C13H12GaBr3N2 (space group P-1)
functional: ML-r2SCAN + SOC
spin splitting of the valence band: 0.00 meV

RbScMo2O8 (space group P-3m1)
functional: ML-r2SCAN + SOC
spin splitting of the valence band: 0.00 meV

MgB2F8 (space group C2/m)
functional: ML-r2SCAN + SOC
spin splitting of the valence band: 0.00 meV

InICl6 (space group C2221)
functional: ML-r2SCAN + SOC
spin splitting of the valence band: 9.28 meV

TlSbH16C30F20 (space group P21/c)
functional: ML-r2SCAN + SOC
spin splitting of the valence band: 0.00 meV

K2SrCeF8 (space group I-4m2)
functional: ML-r2SCAN + SOC
spin splitting of the valence band: 0.04 meV

SmAlSe3 (space group Ama2)
functional: ML-r2SCAN + SOC
spin splitting of the valence band: 0.29 meV

RbGaH4 (space group Pnma)
functional: ML-r2SCAN + SOC
spin splitting of the valence band: 0.00 meV

Ba2Mg3O5 (space group Immm)
functional: ML-r2SCAN + SOC
spin splitting of the valence band: 0.00 meV

Na6CaLuAg3Te7 (space group R-3c)
functional: ML-r2SCAN + SOC
spin splitting of the valence band: 0.00 meV

Ba2Li2CeZr3Se12O5 (space group C2/m)
functional: ML-r2SCAN + SOC
spin splitting of the valence band: 0.00 meV

calcium metaantimonate (space group C2/m)
functional: ML-r2SCAN + SOC
spin splitting of the valence band: 0.00 meV

KSO3(IO3) (space group P21/c)
functional: ML-r2SCAN + SOC
spin splitting of the valence band: 0.00 meV

K8Pb3CdCl16 (space group Pmma)
functional: ML-r2SCAN + SOC
spin splitting of the valence band: 0.00 meV

C8H18P3S3V (space group P21)
functional: ML-r2SCAN + SOC
spin splitting of the valence band: 0.35 meV

BaSr2(TaO4)2 (space group R-3m)
functional: ML-r2SCAN + SOC
spin splitting of the valence band: 0.00 meV

C10H8Br2N2Ga (space group C2/c)
functional: ML-r2SCAN + SOC
spin splitting of the valence band: 0.00 meV

NaRbGeBr4 (space group I4mm)
functional: ML-r2SCAN + SOC
spin splitting of the valence band: 0.00 meV

C26H34Cl2N6Po4 (space group P-1)
functional: ML-r2SCAN + SOC
spin splitting of the valence band: 0.00 meV

Na3MoO4F (space group P4/nmm)
functional: ML-r2SCAN + SOC
spin splitting of the valence band: 0.00 meV

RbCsAg2Cl4 (space group I222)
functional: ML-r2SCAN + SOC
spin splitting of the valence band: 0.00 meV

cesium hexabromoselenate (space group Fm-3m)
functional: ML-r2SCAN + SOC
spin splitting of the valence band: 0.00 meV

Sr3Sn2O7 (space group I4/mmm)
functional: ML-r2SCAN + SOC
spin splitting of the valence band: 0.00 meV

zirconium nitride bromide (space group R-3m)
functional: ML-r2SCAN + SOC
spin splitting of the valence band: 0.00 meV

C14H16CdCl4Ir2 (space group C2/c)
functional: ML-r2SCAN + SOC
spin splitting of the valence band: 0.00 meV

KIn2Ag3F10 (space group P4/mmm)
functional: ML-r2SCAN + SOC
spin splitting of the valence band: 0.00 meV

Na3ScBi2Se6 (space group P1)
functional: ML-r2SCAN + SOC
spin splitting of the valence band: 44.65 meV

NiPaF7 (space group P21/m)
functional: ML-r2SCAN + SOC
spin splitting of the valence band: 0.00 meV

MgHgS2 (space group I-42d)
functional: ML-r2SCAN + SOC
spin splitting of the valence band: 1.28 meV

Ba2O3 (space group R-3)
functional: ML-r2SCAN + SOC
spin splitting of the valence band: 0.00 meV

AlZn3GaGeO8 (space group P21)
functional: ML-r2SCAN + SOC
spin splitting of the valence band: 0.03 meV

Cu2CdO4 (space group I41/amd)
functional: ML-r2SCAN + SOC
spin splitting of the valence band: 0.00 meV